# Surrogate-model predictions (not simulated directly)

ML-HSE06 run on C14H20N4O (space group #25) finished: estimated band gap = 4.11 eV
ML-HSE06 with spin–orbit coupling run on junction between aluminum arsenide and Hg0.25Zn0.5Cd0.25S on a (001) In0.25Ga0.75As substrate (remark: this method failed a lab check) finished: hole barrier from the first layer into the second = 0.73 eV
ML-PBEsol run on Ba2La2GaNO9 (space group P21/c), (100) surface finished: surface energy = 0.69 J/m2
ML-r²SCAN run on NbO10Sn2TeTl (space group #3) finished: mean electron mass = 0.81 m_e